# A fitted model's guesses for known or invented materials (not simulated directly)

Sc$_{2}$AuAlC [P4/mmm, no. 123]
functional: ML-DFT-r2SCAN
universal anisotropy index: 0.30

La$_{5}$AgSi$_{3}$ [P-62m, no. 189]
functional: ML-DFT-r2SCAN
universal anisotropy index: 0.272